Learned estimates of DFT results for real and hypothetical materials (not simulated directly)

SrTiO$_3$ (P$\bar{1}$) was studied in ML-r2SCAN+U (remark: without LO-TO splitting), where its highest optical phonon frequency at Γ equals 845 1/cm.